monoclinic C$_{7}$H$_{4}$O$_{2}$SZn in #15 | ML-HSE06 | estimated band gap E$_{g}$: 3.75 eV
triclinic CaCrCo$_{2}$P$_{5}$O$_{17}$ in #2 | ML-r2SCAN+U and HSE06 | high-frequency dielectric constant: 2.88
tetragonal RbCsSe in #129, single Rb ↔ Cs site swap, charge: 0 | ML-r2SCAN | swap energy ΔE$_{swap}$ for two nearby atoms: 0.10 eV
tetragonal GeRh$_{6}$Sb in #123 | ML-r2SCAN | shear modulus: 99 GPa